{"formula": "ErS/AlGaAs2(110)", "xc": "ML-r²SCAN", "interface energy [J/m²]": 0.34}
{"formula": "MoNi4/AlN(0001)", "xc": "ML-r²SCAN", "interface energy [J/m²]": 2.59}
{"formula": "RhPb/GaN(10-10)", "xc": "ML-r²SCAN", "interface energy [J/m²]": 1.57}
{"formula": "YIn3/4H-SiC(000-1)", "xc": "ML-r²SCAN", "interface energy [J/m²]": 1.45}
{"formula": "Tb/AlP(001)", "xc": "ML-r²SCAN", "interface energy [J/m²]": -1.93}
{"formula": "Ni3Sn4/Si(001), with Pt segregation", "xc": "ML-r²SCAN", "interface energy [J/m²]": 0.42}
{"formula": "Pd5In3/Si(111)", "xc": "ML-r²SCAN", "interface energy [J/m²]": 0.24}
{"formula": "Fe3Ge/3C-SiC(001)", "xc": "ML-r²SCAN", "interface energy [J/m²]": 2.73}
{"formula": "Zr3In on Ga2AsP(110)", "xc": "ML-r²SCAN", "interface energy [J/m²]": -0.51}
{"formula": "NbO on InAs(001)", "xc": "ML-r²SCAN", "interface energy [J/m²]": -0.25}
{"formula": "Hf/Cd2SeTe(001)", "xc": "ML-r²SCAN", "interface energy [J/m²]": -0.34}
{"formula": "Be4B/AlP(001)", "xc": "ML-r²SCAN", "interface energy [J/m²]": 1.43}